Rough figures, taken from calculations and perturbed at random

Formula & Space group & Case & Functional & Remark & Result \\
\hline
monoclinic HfO2 & P2_1/c, No. 14 & Ti on the Hf site paired with F on the O site & approximate HSE06 & - & E(1+/0) - E_VBM 2.37 eV \\
wurtzite GaN & P6_3mc, No. 186 & O on the N site paired with Mn on the Ga site & approximate HSE06 & - & pair binding energy for neutral pair from neutral constituents (> 0 is attractive) 2.85 eV \\
alpha-Al2O3 & R-3c, No. 167 & Ge on the Al site paired with C on the Al site & approximate HSE06 & - & pair binding energy for p-type limit, EF = Ev (> 0 is attractive) -0.39 eV \\
wurtzite AlN & P63mc & C on N's site next to Li on Al's site & approximate HSE06 & C_N–Li_Al can rearrange into a lower defect & pair binding energy for neutral pair from neutral constituents (> 0 is attractive) 1.22 eV \\
3C-SiC & - & interstitial Br diffusion, -1 charge state & approximate r²SCAN & The final single points moved r2SCAN's barrier by -0.14 eV, so it depends on the k-points, or on which electronic state a run finds & 3D migration barrier 1.13 eV \\
beta-Si3N4 & P63/m & Ge on Si's site next to a vacancy of Si & approximate HSE06 & Ge_Si–v_Si(-4) may not be converged; Ge_Si–v_Si can rearrange into a lower defect; v_Si(-4) may not be converged; v_Si can rearrange into a lower defect & pair binding energy for n-type limit, EF = Ec (> 0 is attractive) -1.89 eV \\